ML-r2SCAN gives Ba4MgGeC2 [#187] a permittivity at 633 nm (ε2) of 8.0.
ML-r²SCAN+rVV10 predicts that the (011) face of cesium actinium magnesium telluride (CsAcMgTe3) [#11] (from the bulk band edges) has an electron affinity of 2.56 eV.
ML-r2SCAN gives trinickel boride [#62] a resistivity times mean free path along worst axis of 14.2 ×10⁻¹⁶ Ω m².
ML-r²SCAN+rVV10 shifted to the HSE06 gap predicts that C10H13FP6O3 [P-1] has an onset of direct absorption at 1 per μm of 5.33 eV.
ML-r2SCAN predicts that the La-Pd-Be compound LaPd3Be4 [#123] has an elastic constant (C33) of 151 GPa.
ML-r²SCAN shifted to the HSE06 gap + spin-orbit coupling gives Rb4AtBr3 [#65] a birefringence at long wavelengths of 0.0014.
ML-r²SCAN+rVV10 predicts that the (010) surface of C40H26Sr2O8 [C2/c] has a filled surface states above valence top of 0.188 eV.
ML-r²SCAN+rVV10 predicts that a film of BiOBr(001) on CaP(10-10) has an interface dipole of 1.31 eV.
ML-r2SCAN predicts that Rb2La(IO3)5 [#39] has a distance to the next valence band of 0.013 eV.
ML-r²SCAN+rVV10 gives Ag3Ga2P3 [P-4] a transverse sound speed of 2.21 km/s.
ML-r²SCAN+rVV10 predicts that La4Se3Br6 [#15] (for T = 300 K) has a median speed (heat carriers) of 1.50 km/s.
ML-r2SCAN gives barium phosphide (BaP5) [#11] an interband ε2 (0.75 eV) of 3.57.
ML-r²SCAN + spin-orbit coupling predicts that C21H13As3O2 [P-1] has a valence spin splitting coefficient α of 0.0000 eV Å.
ML-r2SCAN gives strontium magnesium tetrafluoride [#88] a vibrational free energy (200 K) of 32.6 meV/atom.
ML-r²SCAN+rVV10 predicts that Pb(001) on Ta-ended TaN(10−12) (tungsten carbide structure) (remark: this method failed a lab check) has a work of adhesion (at most twice the metal's surface energy) of 0.93 J/m².
ML-r2SCAN predicts that the Y-Cu-Ni compound Y4Cu3Ni [#123] has a mean interband ε2 from 800 to 2500 nm of 26.1.